formula; symmetry; system; method; remark; result
Cd4 Hg1 Se4 Te2 Zn1; No. 1; -; ML-r²SCAN+rVV10; -; estimated band gap 0.8 eV
Nb1 O7 Sm3; No. 14; -; ML-r2SCAN; -; formation energy -3.6 eV/atom
Ca2 H4 Pt1; No. 59; -; ML-HSE06; -; estimated band gap 1.7 eV
ordered Ba3Zr0.5Ti0.5Sc0.5Ga0.5N4; No. 2; -; ML-r2SCAN; -; hole mass 1.8 m_e
Li2 Zr1; No. 194; Li–Zr exchange defect, charge: 0; ML-r2SCAN; -; energy to exchange two nearby atoms 0.8 eV
La1 O4 Y1; No. 8; -; ML-r2SCAN; -; static dielectric constant 14
Ca7Si10C66H17 glass (at.%, ρ = 2.733 g/cm³); -; -; ML-r²SCAN+rVV10; a learned potential made the glass; formation energy 0.3 eV/atom
Cs1 Dy1 Se3 Zn1; No. 63; yttrium-on-dysprosium substitution; an ML model of the study of a defect (r²SCAN+rVV10, against HSE06's band edges, with one trapped carrier's self-interaction removed); further charges may be stable; defect's formation energy in mid-gap, under the growth that favours it -0.1 eV
Pt1 Rb6 Te2; No. 71; -; ML-r2SCAN; -; electronic permittivity by r2SCAN 3.8
Bi2 Cu2 Hf1 S5; No. 12; 300 K; ML-r2SCAN; -; isotopically pure lattice thermal conductivity 1.3 W/(m K)
MgS (100) covered by AuSn (10-11); -; -; ML-r²SCAN+rVV10 with HSE06 band edges; this method failed a lab check; electron barrier 1.8 eV
Er3Sc6Ni5Ge6; R3m; -; ML-r2SCAN; -; plasma frequency 1.8 eV
Ga2AsP–amorphous Zn0.6Ti0.4O1.4 interface; -; -; ML-r²SCAN with hybrid band edges; "a learned potential made the glass; this method failed a lab check"; electron barrier 0.6 eV
crystalline WTiN2/amorphous ZrO2 stack, interfacial oxygen 7 nm⁻²; -; -; ML-r2SCAN; "a learned potential made the glass; this method failed a lab check"; effective work function 5.2 eV
amorphous SiO2/HfO2 interface modified by an oxide layer of 75 at.% Li and 25 at.% Be on a cation basis; -; -; ML-r2SCAN; "a learned potential made the glass; this method failed a lab check; the HfO2 is largely crystalline"; threshold shift -0.68 V
O4 Pu1 Ta1; No. 113; -; ML-r2SCAN; -; electronic permittivity by r2SCAN 5.7
(Al2O3)0.417(La2O3)0.322(SiO2)0.261 glass; -; -; ML-r2SCAN; a learned potential made the glass; formation energy -3.4 eV/atom
C2 O5 Zr1; No. 2; -; ML-r²SCAN+rVV10; -; estimated band gap 2.6 eV
H6 K2 Li1 N3; No. 84; -; ML-r2SCAN; -; static dielectric constant 11
Sb1 Sc4 Te3; No. 164; neutral tellurium monovacancy, under tellurium-rich conditions; ML-r²SCAN+rVV10; -; formation energy 4.0 eV
ZrTe2/single-layer ZrNCl junction; -; -; ML-r²SCAN+rVV10; -; unrelaxed work of separation 0.2 J/m²
BaZrTeO6; P312; (0001) surface; ML-r2SCAN; -; ionization energy 4.8 eV
(Ta2O5)0.66(B2O3)0.19(La2O3)0.15 glass; -; -; ML-r²SCAN with HSE06's shift; "a learned potential made the glass; this method failed a lab check"; estimated Tauc gap 4.8 eV
amorphous As26Sb11Se36Te27; -; -; ML-HSE06; a learned potential made the glass; estimated gap without tail states 1.6 eV
film of Ce (001) on CaO (001); -; -; ML-r²SCAN+rVV10; this method failed a lab check; work of separation 0.9 J/m²
RhGa/InGaP2 (110) interface; -; -; ML-r²SCAN with HSE06 band edges; this method failed a lab check; electron barrier 0.8 eV
V7Zn7Mo10O36; C2/m; -; ML-r²SCAN+U and HSE06; -; static dielectric constant 13
Be1 Cr1 Li1 S3; No. 63; -; ML-r2SCAN; -; hole mass 1.2 m_e
MgCd3Se4; I-42m; -; ML-r2SCAN; -; bulk modulus 51 GPa
Ga1 N1 Zr3 (110) surface; No. 63; -; ML-r2SCAN; -; surface energy 2.1 J/m2
Pr4Sb7RuSe2Cl4O14; P21; -; ML-HSE06; -; electronic permittivity 5.0
Nb1 O5 V1; No. 129; -; ML-r2SCAN; -; electronic permittivity by r2SCAN 4.9